# A fitted model's guesses for known or invented materials

When the face-centered cubic Rh(111)/cubic Rb<sub>2</sub>TeCl<sub>6</sub>(100) interface is calculated with ML-r2SCAN+rVV10 (remark: this method failed a lab check), the work of separation W<sub>sep</sub> is 0.43 J/m2.
We ran ML-DFT-HSE06 on Mg<sub>16</sub>OSe<sub>8</sub>S<sub>7</sub> in I-42m, tetragonal and found that its high-frequency relative permittivity is 4.04.